Q: What does ML-r2SCAN+rVV10 give for C2/c bismuth vanadate (010) on a Pbcm mercurous fluoride (100) substrate, coincidence cell 2 (remark: this method failed a lab check)?
A: The work of separation W<sub>sep</sub> is 0.65 J m⁻².

Task: estimate the ML-r2SCAN+rVV10 result for F-43m indium phosphide (110) on a R3m germanium telluride (11-20) substrate (remark: this method failed a lab check).
Answer: work of separation W<sub>sep</sub> 0.87 J m⁻²

Q: What does ML-r2SCAN+rVV10 give for Pa-3 platinum diphosphide (110) on an Immm Rb<sub>2</sub>PtS<sub>2</sub> (001) substrate (remark: this method failed a lab check)?
A: The work of separation W<sub>sep</sub> is 0.48 J m⁻².

Task: estimate the ML-r2SCAN+rVV10 result for Fm-3m lithium fluoride (100) on a F-43m gallium antimonide (110) substrate (remark: this method failed a lab check).
Answer: work of separation W<sub>sep</sub> 0.15 J m⁻²

Q: What does ML-r2SCAN+rVV10 give for P6<sub>3</sub>/m lanthanum bromide (11-20) on an I4/mmm lanthanum oxytelluride (102) substrate, coincidence cell 2 (remark: this method failed a lab check)?
A: The work of separation W<sub>sep</sub> is 0.26 J m⁻².

Q: What does ML-r2SCAN+rVV10 give for Fd-3m LiGa(111) on P-3m1 ThCu2P2(10-11) (remark: this method failed a lab check)?
A: The work of separation W<sub>sep</sub> is 1.11 J m⁻².

Task: estimate the ML-r2SCAN+rVV10 result for Fm-3m niobium carbide (100) on a R-3m barium hexafluorotitanate (11-20) substrate (remark: this method failed a lab check).
Answer: work of separation W<sub>sep</sub> 0.56 J m⁻²

Task: estimate the ML-r2SCAN+rVV10 result for Pmmn CuTe(001) on Pm-3m BaSnO3(100) (remark: this method failed a lab check).
Answer: work of separation W<sub>sep</sub> 0.44 J m⁻²

Q: What does ML-r2SCAN+rVV10 give for Cmcm ZrSi2(010) on Pm-3m CoAl(100), fit 2 (remark: this method failed a lab check)?
A: The work of separation W<sub>sep</sub> is 5.80 J m⁻².

Q: What does ML-r2SCAN+rVV10 give for P6<sub>3</sub>mc cadmium sulfide (11-20) on a C2/c zinc metasilicate (110) substrate (remark: this method failed a lab check)?
A: The work of separation W<sub>sep</sub> is 0.68 J m⁻².

Task: estimate the ML-r2SCAN+rVV10 result for P4/nmm CaHI(001) on I41/a HfGeO4(001) (remark: this method failed a lab check).
Answer: work of separation W<sub>sep</sub> 0.28 J m⁻²

Q: What does ML-r2SCAN+rVV10 give for P6<sub>3</sub>mc zinc sulfide (10-10) [4H polytype] on a C2/c yttrium orthosilicate (11-1) substrate (remark: this method failed a lab check)?
A: The work of separation W<sub>sep</sub> is 0.97 J m⁻².